compound; space group; theory; permittivity at 633 nm (ε1)
Nb3Ru3Pd2; Pmmm; ML-DFT-r2SCAN; -3
Hf3RhN; Cmcm; ML-DFT-r2SCAN; -1
PdPtZn; Cmcm; ML-DFT-r2SCAN; -8
Ca15La2MgAl6Ga12; P-6c2; ML-DFT-r2SCAN; -4
PdPtGa; Pnma; ML-DFT-r2SCAN; -5
Mn2CuC; Cmcm; ML-DFT-r2SCAN; 1
Sr3InW; C2/m; ML-DFT-r2SCAN; -1
Ni3Ta2RhO9; P4/mmm; ML-r²SCAN+U; 6
Li3Ca2GaAg2Au2; P-4m2; ML-DFT-r2SCAN; -14
Ta8Nb9Si2Pb3; P2/c; ML-DFT-r2SCAN; 2
Al8ZnCu10Rh; P-1; ML-DFT-r2SCAN; -9
BaLaPt2; Pmn21; ML-DFT-r2SCAN; 6
Hf6In3SbW; Cmcm; ML-DFT-r2SCAN; 5
Eu3Y14Si9Ir15; P4/mmm; ML-DFT-r2SCAN; 3
Sc10SiSnS4O4; R-3m; ML-DFT-r2SCAN; 1
Hf4Mg2Ti2ZnCo3; P4/mmm; ML-DFT-r2SCAN; 4
ScVAl; Pnma; ML-DFT-r2SCAN; 3
Cu2Ag3In; Cmmm; ML-DFT-r2SCAN; -13
Ca2Cu5As2; P4/mmm; ML-DFT-r2SCAN; 0
Sc3PdAu2In3; P-62m; ML-DFT-r2SCAN; 0
Mg3Cr2Pt2Au; P4/mmm; ML-DFT-r2SCAN; -8
SmRu2Ge2; I4/mmm; ML-DFT-r2SCAN; 5
Cs2YTe3Pd3; C2/m; ML-r²SCAN+rVV10; 7
BaPdPt2; R-3m; ML-r²SCAN+rVV10; -3
ZrBeSi; P63/mmc; ML-DFT-r2SCAN; 4
Ca2Pd12P7; P21/m; ML-DFT-r2SCAN; -4
SrHf2InSn2; Cm; ML-DFT-r2SCAN; 6
Hf2Zr2Sc6B3N7; Amm2; ML-DFT-r2SCAN; 3
BaSrFeRhO6; I4/m; ML-r²SCAN+U; 4
Ca2PdAu3Sb4; P-4m2; ML-r²SCAN+rVV10; 3
Ca4AlCu12Pd; C2/m; ML-DFT-r2SCAN; -10
UAs5; P6/mmm; ML-DFT-r2SCAN; 2